Estimates, from a fitted model

# ML-estimated forbidden gap [electronvolts]; ML-estimated Young's modulus [gigapascals]; ML-estimated average volume per atom [Å³/atom]; ML-estimated formation enthalpy [eV atom⁻¹]; ML-estimated static permittivity
Sm2Bi3Au3S5I14 | 1.3, 20.5, 35.4, -0.60, 12.2
Cl7Co6.1401La5O4V0.1899 (Imma) | 1.6, 82, 18.46, -2.2, 16.4
Tm2CoPO6 | 3.1, 181, 11.26, -3.1, 12.7
AgGaIn4S8 | 2.0, 55, 23.2, -0.71, 10.7
vacancy-ordered double perovskite cesium zirconium iodide | 2.3, 15.9, 43.9, -1.5, 8.1
EuSn0.95HgGe0.05S4 | 2.1, 46.3, 25.3, -1.0, 13.8
Ca2Ge0.79Si0.21 | 1.1, 56, 28.3, -0.66, 24.5
Tb2O1.2Te1.8 | 1.5, 76, 23.9, -2.6, 20.1
Cs0.17Rb0.83GaS2 | 3.6, 32.7, 27.5, -1.3, 8.1
BaHCl0.9I0.1 | 4.5, 45.5, 24.0, -1.8, 9.1
KAlS2 | 4.5, 30.7, 25.1, -1.6, 7.8
Si0.79Mg0.21 | 0.72, 116, 19.05, -0.01, 19.4
Dy3CdInO7 | 3.9, 157, 14.09, -3.0, 13.4
Sb1.68Bi0.32MgSe4 | 0.9, 42.3, 26.2, -0.57, 55
As0.96P0.04I3 | 2.4, 15.6, 40.4, -0.13, 9.8
In0.03TePb0.97 | 0.34, 59, 33.2, -0.36, 367
Al2BrClO2 | 6.4, 70, 17.43, -2.6, 6.4
Hf0.7Mo0.3S2 | 1.1, 67, 20.8, -1.4, 26.9
Gd2Hf2S2O5 | 3.4, 176, 15.93, -3.4, 20.5
Cd0.86Cu0.14S | 1.9, 51, 23.3, -0.69, 9.9
Co9P4S15 (R3m) | 1.2, 120, 15.81, -0.52, 13.0
K3Tl3H12N4Br12 | 3.1, 14.4, 21.8, -0.77, 7.8
BaGdAlCd3O7 | 3.1, 119, 14.35, -2.4, 14.8
Cu3Au0.96Cs0.04S2 | 1.6, 50, 16.89, -0.22, 13.4